ML-r2SCAN+rVV10 predicts that CuAu(101)/B-terminated TiB₂(0001) (remark: this method failed a lab check) has a work of separation W_sep of 3.2 J/m^2.